Estimates for ideal, clean interfaces

* cubic indium phosphide (110) grown on orthorhombic barium magnesium fluoride (010): ML-r²SCAN+rVV10 work of separation 0.65 J/m²
* cubic BaMoO₃(100) grown on cubic SrHg(110): ML-r²SCAN+rVV10 work of separation 1.97 J/m²
* Al₃Sc(111)/vanadium nitride (001) (rock salt type) interface: ML-r²SCAN+rVV10 (remark: this method has passed no lab check, and failed one on pairs that react) work of separation 1.87 J/m²
* rhombohedral RbLuO₂(101̄4) grown on trigonal silica(101̄1): ML-r²SCAN+rVV10 work of separation 1.51 J/m²
* fcc rhodium(110) grown on hexagonal lanthanum fluoride selenide (0001): ML-r²SCAN+rVV10 (remark: this method failed a lab check: work of separation) work of separation 1.17 J/m²
* Cmcm BaPd(010) on Fm-3m LaH2(110): ML-r²SCAN+rVV10 work of separation 0.94 J/m²
* P6/mmm LaCu2(10-11) on Pnma IrSi(101): ML-r²SCAN+rVV10 work of separation 2.84 J/m²
* rhombohedral KDyS₂(101̄4) grown on cubic magnesium stannide (110): ML-r²SCAN+rVV10 work of separation 0.75 J/m²
* tetragonal niobium phosphide (101) grown on trigonal zirconium diselenide (0001): ML-r²SCAN+rVV10 (remark: this method failed a lab check: work of separation) work of separation 0.5 J/m²
* orthorhombic LaRh(111) grown on PbFCl-type lanthanum fluorosulfide (001): ML-r²SCAN+rVV10 (remark: this method failed a lab check: work of separation) work of separation 1.16 J/m²
* hexagonal zirconium diboride (112̄0) grown on antifluorite dirhodium phosphide (100): ML-r²SCAN+rVV10 work of separation 5.52 J/m²
* Im-3m Nb(100) on Cmc21 Ca3Ti2O7(100): ML-r²SCAN+rVV10 (remark: this method failed a lab check: work of separation) work of separation 1.88 J/m²
* W(110) on Ca-ended CaZrO3(010) (orthorhombic perovskite structure): ML-r²SCAN+rVV10 (remark: this method failed a lab check: a work of adhesion's change between two substrates) work of separation 1.49 J/m²
* B20 PdGa(100) grown on fcc nickel(100): ML-r²SCAN+rVV10 work of separation 4.06 J/m²
* P63/mmc Ru2B3(10-11) on F-43m ErNiSb(110): ML-r²SCAN+rVV10 (remark: this method failed a lab check: work of separation) work of separation 3.01 J/m²
* tetragonal titanium trialuminide (001) grown on chalcopyrite copper indium telluride (001): ML-r²SCAN+rVV10 (remark: this method failed a lab check: work of separation) work of separation 2.01 J/m²
* hexagonal ruthenium(101̄1) grown on hexagonal NbAu₂(101̄0): ML-r²SCAN+rVV10 work of separation 5.45 J/m²
* α-Pt₂Si(101) grown on monoclinic cobalt monogermanide (001): ML-r²SCAN+rVV10 work of separation 3.19 J/m²
* γ-AgI(110) grown on δ-UO₃(110): ML-r²SCAN+rVV10 work of separation 0.28 J/m²
* C2/m CuAl(10-1) on P4mm BaTiO3(100): ML-r²SCAN+rVV10 (remark: this method failed a lab check: work of separation) work of separation 1.85 J/m²
* cobalt aluminide (110)/silicon carbide (112̄0) (4H structure) interface: ML-r²SCAN+rVV10 (remark: this method failed its lab check) work of separation 3.06 J/m²
* L12 NbIr₃(100) grown on bcc molybdenum(110): ML-r²SCAN+rVV10 work of separation 5.79 J/m²
* Fm-3m ErAs(100) on I4/mmm TaNi2(001): ML-r²SCAN+rVV10 work of separation 2.51 J/m²
* hexagonal titanium(101̄0) grown on trigonal thulium oxysulfide (011̄1): ML-r²SCAN+rVV10 (remark: this method failed a lab check: work of separation) work of separation 2.61 J/m²
* La(001) on SrMoO4(112) (scheelite structure): ML-r²SCAN+rVV10 (remark: this method failed a lab check: a work of adhesion's change between two substrates) work of separation 1.34 J/m²
* hexagonal zirconium diboride (0001) grown on hexagonal titanium(101̄1): ML-r²SCAN+rVV10 work of separation 7.58 J/m²
* P4/nmm BaHCl(001) on Fm-3m PbSe(111): ML-r²SCAN+rVV10 work of separation 0.19 J/m²
* barium(110)/sodium oxide (111) (antifluorite type) interface: ML-r²SCAN+rVV10 (remark: this method failed a lab check: a work of adhesion's change between two substrates) work of separation 0.42 J/m²
* rhombohedral calcium carbonate (101̄1) grown on columbite calcium metaniobate (100): ML-r²SCAN+rVV10 work of separation 1.21 J/m²
* cerium(001)/cobalt monosilicide (110) (FeSi type) interface: ML-r²SCAN+rVV10 (remark: this method has passed no lab check, and failed one on pairs that react) work of separation 3.25 J/m²
* tetragonal Y₂BiO₂(103) grown on cubic TbHg(110): ML-r²SCAN+rVV10 work of separation 1.47 J/m²
* tetragonal tantalum phosphide (101) grown on orthorhombic Sr₂Sn(001): ML-r²SCAN+rVV10 (remark: this method failed a lab check: work of separation) work of separation 1.78 J/m²